Output of a DFT surrogate for real and hypothetical materials (not simulated directly):

amorphous Pb42Ge32Si26 oxide
functional: ML-r2SCAN+rVV10
remark: a learned potential made the glass
Young's modulus: 42 GPa

a-La–Hf–O (18.6 at.% La, 17.9 at.% Hf and 63.6 at.% O)
functional: ML-r2SCAN+rVV10
remark: a learned potential made the glass
Young's modulus: 103 GPa

a-Al–Ti–Si–O (19 at.% Al, 14.6 at.% Ti, 2.9 at.% Si and 63.5 at.% O)
functional: ML-r2SCAN+rVV10
remark: a learned potential made the glass
Young's modulus: 134 GPa

a-SiBN:H (10 at.% Si, 53 at.% B, 25 at.% N and 12 at.% H, 2.475 g/cc)
functional: ML-r2SCAN+rVV10
remark: a learned potential made the glass
Young's modulus: 255 GPa

a-In–Sn–Al–O (19 at.% In, 14.1 at.% Sn, 4.1 at.% Al and 62.8 at.% O)
functional: ML-r2SCAN+rVV10
remark: a learned potential made the glass
Young's modulus: 119 GPa

Ge68Si13Cr10Y9 glass
functional: ML-r²SCAN
remark: a learned potential made the glass; the modulus is about 15% above a fully relaxed glass's
Young's modulus: 83 GPa

amorphous P64Ga14Sn13Ni9 oxide
functional: ML-r2SCAN+rVV10
remark: a learned potential made the glass
Young's modulus: 61 GPa

a-Hf–Ta–B–O (17.3 at.% Hf, 8.3 at.% Ta, 7.6 at.% B and 66.8 at.% O)
functional: ML-r2SCAN+rVV10
remark: a learned potential made the glass
Young's modulus: 110 GPa

NiMgZr amorphous alloy (atomic ratio Ni:Mg:Zr = 62:29:9)
functional: ML-r²SCAN
remark: a learned potential made the glass; the modulus is about 15% above a fully relaxed glass's
Young's modulus: 90 GPa

amorphous In53Si32Sn15 oxide
functional: ML-r2SCAN+rVV10
remark: a learned potential made the glass
Young's modulus: 95 GPa

amorphous Al55Hf45 oxynitride with 14% N
functional: ML-r2SCAN+rVV10
remark: a learned potential made the glass
Young's modulus: 161 GPa

a-IrYP (atomic ratio Ir:Y:P = 29:18:53)
functional: ML-r²SCAN
remark: a learned potential made the glass; the modulus is about 15% above a fully relaxed glass's
Young's modulus: 111 GPa

amorphous Sn62Zn26Ge12 oxide
functional: ML-r2SCAN+rVV10
remark: a learned potential made the glass
Young's modulus: 115 GPa

a-Sr–Si–Al–O–N (18.2 at.% Sr, 16 at.% Si, 11.4 at.% Al, 28.8 at.% O and 25.6 at.% N)
functional: ML-r2SCAN+rVV10
remark: a learned potential made the glass
Young's modulus: 98 GPa

a-SiTeSe (atomic ratio Si:Te:Se = 24:9:67)
functional: ML-r2SCAN+rVV10
remark: a learned potential made the glass
Young's modulus: 12 GPa

a-MgInTe (atomic ratio Mg:In:Te = 40:18:42)
functional: ML-r2SCAN+rVV10
remark: a learned potential made the glass
Young's modulus: 37 GPa

a-SiB0.241C0.463N0.148 (2.429 g/cc)
functional: ML-r2SCAN+rVV10
remark: a learned potential made the glass
Young's modulus: 171 GPa

a-AlTeSe (atomic ratio Al:Te:Se = 43:17:40)
functional: ML-r2SCAN+rVV10
remark: a learned potential made the glass
Young's modulus: 38 GPa

a-Sn–W–Ga–O (23.3 at.% Sn, 4.9 at.% W, 4.2 at.% Ga and 67.6 at.% O)
functional: ML-r2SCAN+rVV10
remark: a learned potential made the glass
Young's modulus: 111 GPa

a-Ta–Al–Si–Hf–O (12.4 at.% Ta, 8.2 at.% Al, 7.5 at.% Si, 4.6 at.% Hf and 67.4 at.% O)
functional: ML-r2SCAN+rVV10
remark: a learned potential made the glass
Young's modulus: 93 GPa

a-SiTeSe (atomic ratio Si:Te:Se = 33:43:24)
functional: ML-r2SCAN+rVV10
remark: a learned potential made the glass
Young's modulus: 15 GPa

a-LaAsTe (atomic ratio La:As:Te = 11:38:51)
functional: ML-r2SCAN+rVV10
remark: a learned potential made the glass
Young's modulus: 23 GPa

a-AlCH (atomic ratio Al:C:H = 65:10:25, 1.749 g/cc)
functional: ML-r2SCAN+rVV10
remark: a learned potential made the glass
Young's modulus: 68 GPa

a-In–Ta–O–N (35.9 at.% In, 9.5 at.% Ta, 8.2 at.% O and 46.4 at.% N)
functional: ML-r2SCAN+rVV10
remark: a learned potential made the glass
Young's modulus: 106 GPa

a-SiB4.333N1.333 (2.446 g/cc)
functional: ML-r2SCAN+rVV10
remark: a learned potential made the glass
Young's modulus: 243 GPa

a-FeBC (atomic ratio Fe:B:C = 38:52:10)
functional: ML-r²SCAN
remark: a learned potential made the glass; the modulus is about 15% above a fully relaxed glass's
Young's modulus: 232 GPa

amorphous Hf55Si39Te6 oxide
functional: ML-r2SCAN+rVV10
remark: a learned potential made the glass
Young's modulus: 96 GPa

amorphous Ga18Te44S38
functional: ML-r2SCAN+rVV10
remark: a learned potential made the glass
Young's modulus: 24 GPa

amorphous Si81Zn10Zr9 oxide
functional: ML-r2SCAN+rVV10
remark: a learned potential made the glass
Young's modulus: 65 GPa

a-Hf–Ge–O (24.3 at.% Hf, 9 at.% Ge and 66.7 at.% O)
functional: ML-r2SCAN+rVV10
remark: a learned potential made the glass
Young's modulus: 125 GPa

a-GeAsSeS (atomic ratio Ge:As:Se:S = 17:41:33:9)
functional: ML-r2SCAN+rVV10
remark: a learned potential made the glass
Young's modulus: 21 GPa

a-Sn–In–Ga–O (18.5 at.% Sn, 12 at.% In, 5.8 at.% Ga and 63.7 at.% O)
functional: ML-r2SCAN+rVV10
remark: a learned potential made the glass
Young's modulus: 121 GPa